InAlAs (In fraction 0.9375)/GaAsSb (Sb fraction 0.9375) interface grown on In0.875Al0.125As(001); ML-HSE06 with spin–orbit coupling (remark: this method failed a lab check); valence band step from GaAs0.0625Sb0.9375 to In0.9375Al0.0625As: -0.6 eV
InGaP (In fraction 0.6875)/InAsP (P fraction 0.75) interface grown on InP(110); ML-HSE06 with spin–orbit coupling (remark: this method failed a lab check); valence band step from InAs0.25P0.75 to In0.6875Ga0.3125P: -0.1 eV
AlAsP (P fraction 0.5625)/AlAsP (P fraction 0.9375) interface grown on AlAs0.8125Sb0.1875(001); ML-HSE06 with spin–orbit coupling (remark: this method failed a lab check); valence band step from AlAs0.0625P0.9375 to AlAs0.4375P0.5625: 0.1 eV
GaAsSb (Sb fraction 0.75)/AlAsSb (Sb fraction 0.625) interface grown on InP(001); ML-HSE06 with spin–orbit coupling (remark: this method failed a lab check); valence band step from AlAs0.375Sb0.625 to GaAs0.25Sb0.75: 0.6 eV
InGaAs (In fraction 0.9375)/InAlP (In fraction 0.5625) interface grown on InP(001); ML-HSE06 with spin–orbit coupling (remark: this method failed a lab check); valence band step from In0.5625Al0.4375P to In0.9375Ga0.0625As: 0.6 eV
GeSn (Sn fraction 0.125)/SiGe (Ge fraction 0.96875) interface grown on Si0.75Ge0.25(001); ML-HSE06 with spin–orbit coupling (remark: this method failed a lab check); valence band step from Si0.03125Ge0.96875 to Ge0.875Sn0.125: 0.3 eV
Al0.6875Ga0.3125As0.9375Sb0.0625/Al0.75Ga0.25As0.75Sb0.25 interface grown on Si0.5Ge0.5(110); ML-HSE06 with spin–orbit coupling (remark: this method failed a lab check); valence band step from Al0.75Ga0.25As0.75Sb0.25 to Al0.6875Ga0.3125As0.9375Sb0.0625: -0.3 eV
MgSSe (Se fraction 0.8125)/In0.8125Ga0.1875As0.75P0.25 interface grown on ZnS0.3125Te0.6875(001); ML-HSE06 with spin–orbit coupling (remark: this method failed a lab check); valence band step from In0.8125Ga0.1875As0.75P0.25 to MgS0.1875Se0.8125: -1.8 eV